Estimates, from a fitted model

ML-estimated atomic volume [Å³]
H7S2BrN2, 12.17
KLi2BiO3, 15.45
H3Si6SeOS2Br, 20.6
ErZrAl13Os2, 16.59
K3TlI6, 44.1
LiZnSnPt, 15.57
Sr2Cl2O (#137), 23.9
ZrH3CO5, 10.13
CaF6Ru, 14.92
K2AsH5O6, 12.05
ZnGe2Pt2, 16.19
Rb2Co3S4, 22.6
Li3CrF6, 10.13
GeTePbS (#225), 26.9
CsTa3O9, 14.83
NaRbHf4H12O3, 11.23
AgHgScTe3, 28.3
Rb2Cd(SnS3)2 (#43), 28.9
Ho2Re2O7, 12.13
Ag4TiO4, 14.68
Yb2MnSe4, 26.3
Cs3Sb1.7In0.3Cl9, 32.6
LaMg2Mn, 24.1
Li2Zr2O5, 11.42
Nd5Ni6Mg11, 21.6
AgLiCrO4, 13.07
Ba2HoC2O6F3, 13.77
AlCuGeHO5, 10.39
KAsP2S6, 24.3
RbLiFeGe4O10, 13.89
H12Fe2O6S3Br6 (#14), 15.50
Na4Sn7S16, 23.8